Estimates for ideal, clean interfaces

Calculations on Pnma Co2Si(100) on Fd-3m LaRu2(110) with surrogate r²SCAN+rVV10 yield an ideal work of separation (W_sep) of 4.31 J m⁻².
Calculations on the trigonal TiTe2 (0001)/cubic Nb3Sn (111) interface with surrogate r²SCAN+rVV10 yield an ideal work of separation (W_sep) of 1.84 J m⁻².
With surrogate r²SCAN+rVV10, we obtain for the hexagonal MoP (10-11)/tetragonal Mg2NF (100) interface (remark: this method failed a lab check: work of separation) an ideal work of separation (W_sep) of 1.37 J m⁻².
With surrogate r²SCAN+rVV10, we obtain for the hexagonal ScB2 (0001)/cubic TmMg (100) interface an ideal work of separation (W_sep) of 4.36 J m⁻².
With surrogate r²SCAN+rVV10, we obtain for the hexagonal MgB2 (10-10)/tetragonal V3S (101) interface an ideal work of separation (W_sep) of 4.64 J m⁻².
With surrogate r²SCAN+rVV10, we obtain for the hexagonal LaZn5 (10-10)/cubic TbMg (100) interface an ideal work of separation (W_sep) of 2.53 J m⁻².
With surrogate r²SCAN+rVV10, we obtain for the hexagonal Si3N4 (0001)/hexagonal Sr3GaN3 (0001) interface an ideal work of separation (W_sep) of 3.15 J m⁻².
Calculations on the hexagonal Ru (0001)/tetragonal Fe2B (211) interface with surrogate r²SCAN+rVV10 yield an ideal work of separation (W_sep) of 4.79 J m⁻².
Calculations on the orthorhombic Nb2C (011)/cubic SrTl (110) interface with surrogate r²SCAN+rVV10 yield an ideal work of separation (W_sep) of 1.77 J m⁻².
With surrogate r²SCAN+rVV10, we obtain for the cubic VRh3 (100)/cubic CdF2 (110) interface (remark: this method failed a lab check: work of separation) an ideal work of separation (W_sep) of 1.99 J m⁻².
With surrogate r²SCAN+rVV10, we obtain for Zn(0001) on Sr-ended SrZrO3(101) (orthorhombic perovskite structure) (remark: this method failed a lab check: a work of adhesion's change between two substrates) a separation work of 0.89 J m⁻².
With surrogate r²SCAN+rVV10, we obtain for the hexagonal MnAs (10-11)/hexagonal Pr (0001) interface an ideal work of separation (W_sep) of 2.57 J m⁻².